# Machine-learning estimates for known or invented materials (not first-principles results)

ML-r2SCAN meta-GGA gives CuNi2Ba8 [C2/m, #12] a plasma frequency of 1.55 eV.

ML-r2SCAN+U+rVV10 predicts that Bi4Co6O19 [R3] has a plasma frequency of 0.75 eV.

ML-r2SCAN meta-GGA gives Co2Mg3Sm4 [P2/m, #10] a plasma frequency of 2.10 eV.

ML-r2SCAN meta-GGA predicts that Au3Cu5Te [P4/nmm, #129] has a plasma frequency of 5.33 eV.

ML-r2SCAN meta-GGA gives CuHf2V [I-4m2, #119] a plasma frequency of 2.87 eV.

ML-r2SCAN meta-GGA predicts that CdPt3 [Cmmm, #65] has a plasma frequency of 6.55 eV.

ML-r2SCAN meta-GGA gives HfOsAs [P-62m] a plasma frequency of 3.15 eV.

ML-r2SCAN, from the Fermi surface predicts that YScCu2Ge2 [P1] has a mean plasma frequency of 1.72 eV.

ML-r2SCAN meta-GGA gives Cs2Ru2Zr [Cmmm] a plasma frequency of 2.84 eV.

ML-r2SCAN meta-GGA predicts that Sc4TiFe5 [P4/mmm] has a plasma frequency of 4.13 eV.

ML-r2SCAN meta-GGA gives ZnCoY6 [Pmc21, #26] a plasma frequency of 1.34 eV.

ML-r2SCAN meta-GGA gives Ba2Ni4Sb3As [Pmmn] a plasma frequency of 3.45 eV.